# Approximate values from a learned model (not simulated directly)

| Formula | Method | Remark | Result |
|---|---|---|---|
| AlAs/In0.3125Ga0.6875As0.125P0.875 on GaAs(001) | ML-HSE06 with spin–orbit coupling | this method failed a lab check | conduction band step from AlAs to In0.3125Ga0.6875As0.125P0.875 0.09 eV |
| GaSb/In0.1875Al0.8125As0.5Sb0.5 on InP(001) | ML-HSE06 with spin–orbit coupling | this method failed a lab check | conduction band step from GaSb to In0.1875Al0.8125As0.5Sb0.5 0.03 eV |
| AlAs1−xSbx (x = 0.25)/InxAl1−xAs (x = 0.0625) interface, strained to InP (110) | ML-HSE06 with spin–orbit coupling | this method failed a lab check | conduction band step from AlAs0.75Sb0.25 to In0.0625Al0.9375As -0.06 eV |
| In0.9375Ga0.0625As0.9375P0.0625/MgS0.75Te0.25 on InP(001) | ML-HSE06 with spin–orbit coupling | this method failed a lab check | conduction band step from In0.9375Ga0.0625As0.9375P0.0625 to MgS0.75Te0.25 1.34 eV |